Crystal  Space group  Method  Plasma energy ħω_p [eV]
In1 Mg4 Zn1  C2/c  ML-r²SCAN  5.53
YPtAuZn  R3m  ML-r²SCAN  5.54
PtTa3Se6  P63/mcm  ML-r²SCAN  2.20
As2 In1 Pd1  C2/m  ML-r²SCAN  4.95
As4 Ba3 Zn4  P-3m1  ML-r²SCAN+rVV10  1.75
C1 N1 Nb2 P2 Ti2  Cmm2  ML-r²SCAN  3.52
B1 Co1 Zr4  P4/mcc  ML-r²SCAN  2.44
As1 Ni1 Rh1 Ta1  F-43m  ML-r²SCAN  3.95
Ba4 Ir1 S1  C2/m  ML-r²SCAN+rVV10  1.77
Pd2 Pt3 Zn30  I-4m2  ML-r²SCAN  4.97
Ge1 Ta1 V12 W2  C2/m  ML-r²SCAN  2.96
plutonium monoantimonide  Pmmm  ML-r²SCAN+rVV10  2.29